triclinic Ca5Y8CuIr (P1) by ML-DFT (r2SCAN) → interband ε2 (1.25 eV) 25.1
monoclinic Ag2Bi4Te9Pd4 (C2/m) by ML-r2SCAN+rVV10 → interband ε2 (1.25 eV) 38.0